Machine-learning estimates, not calculations

formula & space group & case & theory & migration barrier [eV] \\
\hline
AlAs & F-43m & F migration by the interstitial mechanism, zinc-blende, charge +1 & ML-estimated r2SCAN & 1.32 \\
corundum aluminum(III) oxide & - & N$_\text{i}$ migration, q=-1 & ML-r2SCAN & 1.8 \\
3C-carborundum & - & Mn$_\text{i}$ migration, q=0 & estimated HSE06 & 2.39 \\
Si & Fd-3m & Cr migration by the interstitial mechanism, diamond-cubic, charge +2 & ML-predicted r2SCAN & 0.9 \\
rutile titanium(IV) oxide & - & Ni$_\text{i}$ migration, q=0 & estimated r2SCAN & 0.56 \\
WC-type tantalum(III) nitride & - & diffusion of N-site Pt via N vacancies & estimated r2SCAN & 4.97 \\
fluorite-type nickel disilicide & - & diffusion of Si-site W via Si vacancies & surrogate r2SCAN & 2.05 \\
HfO2 & P21/c & Cu migration by the interstitial mechanism, monoclinic, charge 0 & ML-predicted r2SCAN & 1.91 \\